Surrogate-model predictions

R-3m RbSmS2(10-14) on Fm-3m PbS(110) was studied in estimated r2SCAN+rVV10, where its separation work equals 0.5 J/m^2.
Within estimated r2SCAN+rVV10, NiSi(001) (Pnma)/LaNbO4(22-1) (C2/c) (remark: this method failed a lab check: work of separation) is found to have a separation work of 1.2 J/m^2.
Pt(110) (Fm-3m)/Cu(111) (Fm-3m) was studied in estimated r2SCAN+rVV10, where its separation work equals 4 J/m^2.
the M′-fergusonite-type YTaO4(−111)–Bi(0001) interface was studied in estimated r2SCAN+rVV10 (remark: this method failed a lab check: a work of adhesion's change between two substrates), where its ideal work of separation (W_sep) equals 0.3 J/m^2.